None of the values below was calculated or measured; each is a machine-learned estimate of what the named method would yield. Some random noise has been added.

For the first-neighbour pair formed by interstitial Mn and the Bi_Ge substitutional defect in SiGe, ordered as zinc blende (the real alloy is random), ML-estimated HSE06 gives the binding energy (separated minus paired, all defects neutral) as about 0.2 eV.
Result for the 1NN complex of the S interstitial with a single Ga atom replacing Si in Si, ML-estimated HSE06 level, neutral complex binding energy: 0.71 eV.
For the Mn_i defect trapped by the vacancy-dopant cluster MgV in Si, the ML-estimated HSE06 capture energy (drop in energy on adding one neutral interstitial to the neutral cluster) is about 2.2 eV.
For reference, the ML-estimated HSE06 neutral-pair binding energy (positive when the pair is more stable than its separate neutral parts) for a pair of adjacent defects in SiGe comprising interstitial Pt and an extra O atom between lattice sites is about 0.9 eV.
Question: For a single Li interstitial trapped by a vacancy decorated with one Si on adjacent substitutional sites in Ge (Fd-3m), what is the interstitial trapping energy (energy before capture minus energy after, neutral charge states throughout) in ML-estimated HSE06? Answer: about 1.79 eV.
If you need the neutral-state binding energy for one Ru atom in an interstitial position paired with substitutional B on the Ge site at nearest-neighbour distance in SiGe, ML-estimated HSE06 gives about 0.6 eV.
Q: What is the ML-estimated HSE06 neutral binding energy (referenced to the two isolated neutral defects, positive if pairing is favoured) for SiGe with a single As atom replacing Si sitting right next to P at a site normally held by Si? A: 0.55 eV.
